# Predictions of a model fitted to DFT

## MgAlV5S12 (P1)
ML-r2SCAN+U shifted to the HSE06 gap results
α_dir(589 nm): 19 per μm

## Mn2Al8Zn3IrPt9 (P-1)
ML-r2SCAN meta-GGA results
VLT (10 nm film): 28 %